# Learned estimates of DFT results for known or invented materials (not first-principles results)

Task: estimate the ML-r²SCAN result for the (110) surface of BaLaAg2 (space group Pmn21).
Answer: surface energy γ 0.61 J/m²

Task: estimate the ML-r2SCAN+rVV10 result for a-As<sub>10</sub>Se<sub>37</sub>Te<sub>53</sub> (remark: a learned potential made the glass).
Answer: mass per unit volume 5.21 g/cm3

Task: estimate the ML-r2SCAN+rVV10 result for two-layer NaInBr<sub>4</sub>O<sub>12</sub> (remark: this method failed a lab check).
Answer: interfacial work of separation 0.531 J/m²

Q: What does ML-r²SCAN give for a (100)-oriented SnGa<sub>2</sub>Fe surface (space group P-42<sub>1</sub>m)?
A: The WF is 4.38 eV.

Task: estimate the ML-r²SCAN result for a (101)-oriented ordered Na<sub>0.5</sub>Li<sub>0.5</sub>CaLuSiO<sub>4</sub>F<sub>2</sub> surface (space group I4<sub>1</sub>/acd).
Answer: ionization potential 5.57 eV

Q: What does an ML model of the study of adsorption in HSE06 (starting from r2SCAN's structures) give for a (110)-oriented ordered YPt<sub>2</sub>In<sub>0.5</sub>Ga<sub>1.5</sub> surface (space group P-4m2)?
A: The E<sub>ads</sub> of OH (HSE06) is -1.21 eV.

Task: estimate the ML-r2SCAN+U result for a neutral O-site vacancy (V<sub>O</sub>) in Cu<sub>3</sub>Cd<sub>8</sub>SeO<sub>14</sub> (space group P31m) (under oxygen-rich conditions).
Answer: defect formation enthalpy ΔH<sub>f</sub> 0.94 eV

Q: What does ML-r2SCAN with HSE06 band edges give for a Ga antisite on the In site (Ga<sub>In</sub>) in In<sub>2</sub>GaN<sub>3</sub> (space group Cc) (in the growth regime where the defect forms most readily) (remark: further charges may be stable)?
A: The energy of defect formation with the Fermi level at the gap centre is 0.04 eV.

Task: estimate the ML-r2SCAN+U result for P(SeO3)2 (space group P21/c) (at 300 K).
Answer: isotope-pure lattice thermal conductivity (LTC) 3.3 W/(m·K)

Task: estimate the ML-r²SCAN result for Sn<sub>5</sub>ZnCaN<sub>8</sub> (space group Cc).
Answer: average linear thermal expansion coefficient at 300 K 3.6 10⁻⁶/K

Task: estimate the ML-r²SCAN result for LaSc6Al7Ni3 (space group P2).
Answer: shear elastic modulus 52 GPa

Q: What does ML-r²SCAN give for the (010) surface of La5Pt4Si (space group Cmmm)?
A: The WF is 2.83 eV.

Q: What does ML-r²SCAN give for Sc3In on GaN(000-1)?
A: The energy per unit interface area is -2.69 J/m².

Q: What does ML-r2SCAN+rVV10 give for SnAl<sub>4</sub>Ge<sub>2</sub>Te<sub>6</sub> (space group Fddd) (T = 300 K)?
A: The isotope-pure lattice thermal conductivity (LTC) is 2.05 W/(m·K).

Task: estimate the ML-r²SCAN result for Ga<sub>3</sub>ZnHo<sub>3</sub>B<sub>2</sub> (space group C2).
Answer: incompressibility 96 GPa

Task: estimate the ML-r²SCAN result for amorphous La56Pb44 oxide (remark: a learned potential made the glass).
Answer: static k value 21.2

Task: estimate the ML-r²SCAN result for Cd<sub>3</sub>Sr<sub>4</sub>Na (space group Pmmm).
Answer: predicted E<sub>g</sub> 0.00 eV

Task: estimate the ML-r²SCAN result for Nb4WMo (space group Cmmm).
Answer: formation energy from the elements -0.05 eV/atom

Q: What does ML-HSE give for a (11-1)-oriented RuBiS surface (space group Pc) (from the bulk band edges)?
A: The ionization potential is 4.83 eV.

Task: estimate the ML-r2SCAN+rVV10 result for Na(110) on In2O3(0001) (corundum structure) (remark: this method failed a lab check).
Answer: ideal work of separation (W<sub>sep</sub>) 1.72 J/m²

Q: What does ML-r²SCAN give for a (010)-oriented Nb<sub>3</sub>CeGeO<sub>9</sub> surface (space group P2/c)?
A: The ionization potential is 4.53 eV.

Task: estimate the ML-r²SCAN result for Y3Au2In3 (space group P-62m).
Answer: predicted E<sub>g</sub> 0.00 eV

Q: What does ML-r2SCAN+rVV10 give for amorphous 58ZrO<sub>2</sub>–28.4HfO<sub>2</sub>–13.6Ta<sub>2</sub>O<sub>5</sub> (mol%) (remark: a learned potential made the glass)?
A: The ΔE<sub>form</sub> is -3.51 eV/atom.

Q: What does ML-r²SCAN give for PtAg3 (space group Pmmm)?
A: The predicted E<sub>g</sub> is 0.00 eV.

Q: What does ML-r²SCAN give for Hf2Ga3 on 3C-SiC(110)?
A: The energy per unit interface area is 2.11 J/m².

Q: What does ML-r2SCAN with HSE06 band edges give for diamond(111) contacted by YSi (remark: this method failed a lab check)?
A: The n-type SBH is 4.08 eV.

Task: estimate the ML-r²SCAN result for a (100)-oriented AgYSe<sub>2</sub> surface (space group C2/m) (from the bulk band edges).
Answer: ionization potential 5.69 eV

Q: What does ML-r²SCAN give for the (11-20) surface of La4AgIn2Si3 (space group R-3m)?
A: The surface energy γ is 0.92 J/m².

Task: estimate the ML-r2SCAN+U result for SmCoO3 (space group Pnma).
Answer: shear elastic modulus 105 GPa

Task: estimate the ML-r²SCAN result for GaTcTi (space group P4/mmm) (remark: without LO-TO splitting).
Answer: maximum zone-center phonon frequency (no LO-TO splitting) 310 cm⁻¹

Q: What does ML-r2SCAN+rVV10 with HSE06 band edges give for the interface between Pt<sub>3</sub>Sn(111) and Sr-terminated SrSnO<sub>3</sub>(010) (orthorhombic perovskite structure)?
A: The n-type SBH is 0.94 eV.

Q: What does ML-r²SCAN give for Rh<sub>2</sub>CrMg (space group R3m)?
A: The plasma frequency ω<sub>p</sub> is 3.24 eV.